Approximate values: calculated results with some random noise added.

Based on approximate r²SCAN (Ansatz, unrelaxed), the shift of the electron barrier for the In-doped a-Ti<sub>0.33</sub>Si<sub>0.67</sub>/Si contact (sample 4, dopant on Si site 2 in plane 2, with 4 Si neighbors) is estimated at 0.55 eV.
The approximate DFT (r2SCAN) number for the lowest energy found relative to the nearest pair (charge -2, 3.86 Å apart) of substitutional Ca on the Al site next to substitutional N on the O site (Ca<sub>Al</sub>–N<sub>O</sub>) in α-Al<sub>2</sub>O<sub>3</sub> (R-3c, #167) is -0.55 eV.
In this work, the migration barrier (in all three dimensions) for Zr<sub>i</sub> diffusion in cuprite Cu<sub>2</sub>O (q = +2) (remark: r2SCAN's barrier changed by -0.39 eV from the smaller supercell to the larger, so it may not be converged in the cell's size; In r2SCAN another form that isn't compact lies up to 0.2 eV below the one that the barrier counts from; The lowest form's or the saddle's largest moves, in the smaller cell and then in HSE06, add up to over 0.8 Å, so HSE06's value is less sure; At the highest saddle the closed shell isn't the lowest electronic state) at the approximate DFT (r2SCAN) level is 1.15 eV.
Applied to Ag migration by the interstitial mechanism in C (Fd-3m, diamond-cubic, charge +1), approximate hybrid DFT (HSE06) gives the migration barrier (in all three dimensions) as 3.67 eV.
Our approximate DFT (r2SCAN) estimate of the metastable transition level above valence band (+2/+1) for Ge on Ga's site next to interstitial F in wurtzite GaN (P63mc) is -0.65 eV.
Here the binding energy (positive if they attract) (between neutral defects) for substitutional F on the S site next to substitutional W on the Mo site (F<sub>S</sub>–W<sub>Mo</sub>) in 2H-MoS<sub>2</sub> is given by approximate hybrid DFT (HSE06) as 0.34 eV.
As for interstitial oxygen at the interface of germanium grown on (111)-oriented silicon (1.95 × 10¹⁴ atoms per square centimeter), the partition energy (inside Ge less inside Si) with approximate DFT (r2SCAN) comes out at 1.5 eV.
Approximate DFT (r2SCAN) upper bound on the migration barrier (within the (1 0 0) plane) for diffusion of the S<sub>O</sub>-V<sub>O</sub> complex in θ-Al<sub>2</sub>O<sub>3</sub> (q = +2): 3.1 eV.
Approximate dielectric-dependent hybrid+SOC puts the electron barrier from the first layer into the second for the interface of calcium stannate with KTa<sub>x</sub>Nb<sub>1−x</sub>O<sub>3</sub> (x = 0.5), (001) orientation, at the in-plane lattice constant of SrTiO<sub>3</sub> (remark: this method failed a lab check: barrier for electrons) at -1.11 eV.
Question: For Be on Al's site next to a vacancy of Al in wurtzite AlN (P63mc) (remark: Be_Al–v_Al can rearrange into a lower defect; v_Al can rearrange into a lower defect), what is the binding energy (positive if they attract) (Be_Al(-1) + v_Al(-2) → Be_Al–v_Al(-3)) in approximate hybrid DFT (HSE06)? Answer: -0.8 eV.
